Rough figures, taken from calculations and perturbed at random.

The predicted migration barrier (in all three dimensions) for vacancy-mediated vanadium diffusion on the Au sublattice in fcc Au, using approximate r²SCAN, is about 1.36 eV.
Property: migration barrier (in all three dimensions); system: Sn diffusing interstitially in zincblende ZnSe (neutral); approximate r²SCAN value: about 0.54 eV.
Estimated migration barrier (in all three dimensions) for migration of the C<sub>O</sub>–V<sub>O</sub> pair in bixbyite Sc<sub>2</sub>O<sub>3</sub> (neutral) (approximate HSE06): 2.78 eV.
For Ni diffusing interstitially in rhombohedral LiTaO<sub>3</sub> (neutral), approximate r²SCAN gives the migration barrier (within the (0 0 1) plane) as 0.7 eV.
Entry for migration of the S<sub>O</sub>–V<sub>O</sub> pair in zircon-type HfSiO<sub>4</sub> (+2 charge state): approximate r²SCAN migration barrier (in all three dimensions) = about 2.46 eV.
Going by approximate r²SCAN, the migration barrier (along [1 0 0]) for migration of the Ta<sub>Ti</sub>–V<sub>Ti</sub> pair in anatase TiO<sub>2</sub> (-3 charge state) (remark: The r2SCAN search in 96 sites also met a path whose top is at only about 2.3 eV) should be 3.06 eV.
We consider Li diffusing interstitially in bulk 2H-WSe<sub>2</sub> (+1 charge state), for which the approximate HSE06 migration barrier (within the (0 0 1) plane) is about 0.2 eV.
